At the ML-r2SCAN meta-GGA level, NiBi2ZrSe5 [Cmc21] shows a resistivity–mean free path product (ρλ) of 321 ×10⁻¹⁶ Ω m².

According to ML-r2SCAN meta-GGA, CaY2Zr3Rh6 [C2/m] has a resistivity–mean free path product (ρλ) of 16.2 ×10⁻¹⁶ Ω m².

At the ML-r2SCAN meta-GGA level, Ca9CrCu3Rh3O2 [R3m] shows a resistivity–mean free path product (ρλ) of 47.1 ×10⁻¹⁶ Ω m².

At the ML-r2SCAN meta-GGA level, HfZrB3 [Cmcm] shows a resistivity–mean free path product (ρλ) of 15.6 ×10⁻¹⁶ Ω m².

According to ML-r2SCAN meta-GGA, LaRhPdGaSn [P4/nmm] has a resistivity–mean free path product (ρλ) of 14.5 ×10⁻¹⁶ Ω m².

According to ML-r2SCAN meta-GGA, Zn3FeCo8 [R3m] has a resistivity–mean free path product (ρλ) of 9.1 ×10⁻¹⁶ Ω m².

According to ML-r2SCAN meta-GGA, CoPt2Zn [P4/mmm] has a resistivity–mean free path product (ρλ) of 10.3 ×10⁻¹⁶ Ω m².

According to ML-r2SCAN meta-GGA, Fe3Ni3Cu2 [Immm] has a resistivity–mean free path product (ρλ) of 9.3 ×10⁻¹⁶ Ω m².

According to ML-r2SCAN meta-GGA, TaZn9Fe2Rh11 [P4/mmm] has a resistivity–mean free path product (ρλ) of 20.1 ×10⁻¹⁶ Ω m².

At the ML-r2SCAN meta-GGA level, AgPSe [Pnma] shows a resistivity–mean free path product (ρλ) of 150 ×10⁻¹⁶ Ω m².

At the ML-r2SCAN meta-GGA level, Co3NiSb4 [P63/mmc] shows a resistivity–mean free path product (ρλ) of 16.2 ×10⁻¹⁶ Ω m².

According to ML-r2SCAN meta-GGA, La8Ga2In [C2/m] has a resistivity–mean free path product (ρλ) of 28.8 ×10⁻¹⁶ Ω m².

At the ML-r2SCAN meta-GGA level, La3CeAl2Ni8B6 [R-3m] shows a resistivity–mean free path product (ρλ) of 19.8 ×10⁻¹⁶ Ω m².

At the ML-r2SCAN meta-GGA level, Ge5ZrZn4 [P4/mmm] shows a resistivity–mean free path product (ρλ) of 14.1 ×10⁻¹⁶ Ω m².

According to ML-r2SCAN meta-GGA, Sr8AgPb2 [C2/m] has a resistivity–mean free path product (ρλ) of 71 ×10⁻¹⁶ Ω m².

According to ML-r2SCAN meta-GGA, Sr2PdPtC [P4/mmm] has a resistivity–mean free path product (ρλ) of 32.1 ×10⁻¹⁶ Ω m².

According to ML-r2SCAN meta-GGA, FeAgSbTe [R-3m] has a resistivity–mean free path product (ρλ) of 30.8 ×10⁻¹⁶ Ω m².

At the ML-r2SCAN meta-GGA level, LiPd2Ag3 [Cmmm] shows a resistivity–mean free path product (ρλ) of 13.0 ×10⁻¹⁶ Ω m².

At the ML-r2SCAN meta-GGA level, Ni9Cu2Zn [P4/mmm] shows a resistivity–mean free path product (ρλ) of 8.3 ×10⁻¹⁶ Ω m².

According to ML-r2SCAN meta-GGA, ZnAg8 [I4/mmm] has a resistivity–mean free path product (ρλ) of 9.5 ×10⁻¹⁶ Ω m².

According to ML-r2SCAN meta-GGA, Nd2Mg3Al5Ga12Sn2 [P4mm] has a resistivity–mean free path product (ρλ) of 17.6 ×10⁻¹⁶ Ω m².

At the ML-r2SCAN meta-GGA level, NbCuInSi [P4/nmm] shows a resistivity–mean free path product (ρλ) of 16.8 ×10⁻¹⁶ Ω m².

According to ML-r2SCAN meta-GGA, SrCu8Sb4 [I4/m] has a resistivity–mean free path product (ρλ) of 23.1 ×10⁻¹⁶ Ω m².

At the ML-r2SCAN+rVV10 level, InGa6SnBi6Pt3Au6 [R-3m] shows a resistivity–mean free path product (ρλ) of 17.3 ×10⁻¹⁶ Ω m².

At the ML-r2SCAN meta-GGA level, SrYZn2Ga2 [P-3m1] shows a resistivity–mean free path product (ρλ) of 21.5 ×10⁻¹⁶ Ω m².

At the ML-r2SCAN meta-GGA level, Ti3Rh2 [C2221] shows a resistivity–mean free path product (ρλ) of 16.6 ×10⁻¹⁶ Ω m².

At the ML-r2SCAN meta-GGA level, RuPtAg [P4/nmm] shows a resistivity–mean free path product (ρλ) of 8.4 ×10⁻¹⁶ Ω m².

According to ML-r2SCAN meta-GGA, Ag6AlBi [P-6m2] has a resistivity–mean free path product (ρλ) of 14.9 ×10⁻¹⁶ Ω m².

According to ML-r2SCAN meta-GGA, Ba3Gd3Mn4Po2Sb5 [Pm-3m] has a resistivity–mean free path product (ρλ) of 108 ×10⁻¹⁶ Ω m².

At the ML-r2SCAN meta-GGA level, CaCu4Si3 [P4/mmm] shows a resistivity–mean free path product (ρλ) of 11.0 ×10⁻¹⁶ Ω m².

According to ML-r2SCAN meta-GGA, ordered Hf2.5Zr0.5Au2 [P4/mmm] has a resistivity–mean free path product (ρλ) of 13.3 ×10⁻¹⁶ Ω m².

At the ML-r2SCAN meta-GGA level, Nb2Mo2MnBeAlSi [P4/mbm] shows a resistivity–mean free path product (ρλ) of 23.5 ×10⁻¹⁶ Ω m².